Sr3Pd4Si4 in Immm by ML-r²SCAN -> minimum unscreened plasma energy over polarizations 2.62 eV
Zn3In4Zr in C2/m by ML-r²SCAN -> minimum unscreened plasma energy over polarizations 4.29 eV
Zr3ScAu2Sn3 in P-62m by ML-r²SCAN -> minimum unscreened plasma energy over polarizations 1.65 eV
Sc2RhGa in P2_1/m by ML-r²SCAN -> minimum unscreened plasma energy over polarizations 2.61 eV
CaIrAuAl5 in Imm2 by ML-r²SCAN -> minimum unscreened plasma energy over polarizations 4.30 eV
Ag3O in P2_1/m by ML-r²SCAN -> minimum unscreened plasma energy over polarizations 2.09 eV
ZrCo5B2 in Immm by ML-r²SCAN -> minimum unscreened plasma energy over polarizations 3.12 eV
Ga3Sr4N in C2/m by ML-r²SCAN -> minimum unscreened plasma energy over polarizations 1.25 eV
Sc4Ti2As3C3 in P6_3/mcm by ML-r²SCAN -> minimum unscreened plasma energy over polarizations 1.61 eV
TiTeSe in P2_1/m by ML-r²SCAN+rVV10 -> minimum unscreened plasma energy over polarizations 0.80 eV
Ca3MgSn21Ge12 in Pc by ML-r²SCAN -> minimum unscreened plasma energy over polarizations 0.95 eV
BaAu2In5 in Immm by ML-r²SCAN -> minimum unscreened plasma energy over polarizations 4.20 eV
Al3In12Hf in P4/mmm by ML-r²SCAN -> minimum unscreened plasma energy over polarizations 5.59 eV
W3Hf2B6 in Cmmm by ML-r²SCAN -> minimum unscreened plasma energy over polarizations 4.08 eV
Ce2Ir3ZnSb4 in P-4m2 by ML-r²SCAN -> minimum unscreened plasma energy over polarizations 2.06 eV
BaMn2Sn2 in P21/m by ML-r²SCAN -> minimum unscreened plasma energy over polarizations 1.10 eV